Machine-learning estimates, not calculations

At the ML-estimated r2SCAN+rVV10 level, a Pm3̄m NiAl(110)/P6₄22 TaSi₂(101̄0) junction shows a work of separation of 2.98 J/m². According to ML-estimated r2SCAN+rVV10, a Pm3̄m NdZn(110)/P4₂/mnm MoO₂(001) junction has a work of separation of 2.56 J/m². According to ML-estimated r2SCAN+rVV10, a Fm3̄m NiSi₂(110)/P6₄22 TaSi₂(101̄0) junction has a work of separation of 2.68 J/m². At the ML-estimated r2SCAN+rVV10 level, P63/m Ca5P3O12F(11-20) on R-3m KDyS2(0001) shows a work of separation of 0.72 J/m². According to ML-estimated r2SCAN+rVV10, P212121 ZnO2H2(001) on Cmmm CdUO4(010) has a work of separation of 0.73 J/m². At the ML-estimated r2SCAN+rVV10 level, Fm-3m Al(110) on P-3m1 CaCd2Sb2(0001) (remark: this method failed a lab check: work of separation) shows a work of separation of 0.92 J/m². According to ML-estimated r2SCAN+rVV10, Sb(0001) on a Li₃PO₄(010) (lithiophosphate type) substrate (remark: this method failed a lab check: a work of adhesion's change between two substrates) has a work of separation of 0.26 J/m². According to ML-estimated r2SCAN+rVV10, a Pnma PtGe(001)/P6₃/mmc Sr(0001) junction has a work of separation of 2.16 J/m². At the ML-estimated r2SCAN+rVV10 level, Ibam Na3AgO2(001) on Pnma NaMgF3(010) shows a work of separation of 1.01 J/m². According to ML-estimated r2SCAN+rVV10, F-43m GaSb(100) on Ima2 Ba2In2O5(100) has a work of separation of 2.95 J/m². At the ML-estimated r2SCAN+rVV10 level, Nb(110) on Mg-ended KMgF3(001) (cubic perovskite structure) (remark: this method failed a lab check: a work of adhesion's change between two substrates) shows a work of separation of 0.61 J/m². According to ML-estimated r2SCAN+rVV10, a P3̄m1 PdTe₂(0001)/P6₃/mmc Zr(101̄0) junction has a work of separation of 2.94 J/m². At the ML-estimated r2SCAN+rVV10 level, a P4/mmm FeNi(101)/Pnnm FeAs₂(010) junction (remark: this method failed a lab check: work of separation) shows a work of separation of 2.61 J/m². At the ML-estimated r2SCAN+rVV10 level, Pm-3n V3Sn(111) on P63/mmc Cd(10-11) shows a work of separation of 2.51 J/m². According to ML-estimated r2SCAN+rVV10, a R3̄m KTbS₂(0001)/P3̄m1 La₂O₃(011̄1) junction has a work of separation of 0.34 J/m². At the ML-estimated r2SCAN+rVV10 level, a Fm3̄m ZrC(100)/Pm3̄m BaNbO₃(110) junction shows a work of separation of 1.69 J/m². At the ML-estimated r2SCAN+rVV10 level, Rh(111) on a Si-ended W₅Si₃(110) (W5Si3 type) substrate (remark: this method has passed no lab check, and failed one on pairs that react) shows a work of separation of 4.7 J/m². According to ML-estimated r2SCAN+rVV10, Cu(001) on a Nb₂O₅(110) (B-type pentoxide type) substrate (remark: this method failed a lab check: a work of adhesion's change between two substrates) has a work of separation of 1.1 J/m². According to ML-estimated r2SCAN+rVV10, a P3̄m1 Ta₂C(0001)/Pm3̄m NdCd(110) junction has a work of separation of 3.11 J/m². At the ML-estimated r2SCAN+rVV10 level, Fm-3m Co2MnGe(110) on Pm-3m BaSnO3(100) (remark: this method failed a lab check: work of separation) shows a work of separation of 2.2 J/m². According to ML-estimated r2SCAN+rVV10, an I4/m Zr₅Te₄(110)/Fm3̄m MnSe(100) junction (remark: this method failed a lab check: work of separation) has a work of separation of 0.92 J/m². At the ML-estimated r2SCAN+rVV10 level, a Cmcm ScGe₂(021)/Pm3̄m ZrRh₃(110) junction shows a work of separation of 4.11 J/m². At the ML-estimated r2SCAN+rVV10 level, a Fm3̄m HfC(100)/I4̄2d MgGeP₂(110) junction (remark: this method failed a lab check: work of separation) shows a work of separation of 1.35 J/m². According to ML-estimated r2SCAN+rVV10, a Pna2₁ CdP₂(100)/I4̄2d ZnGeP₂(100) junction has a work of separation of 1.12 J/m².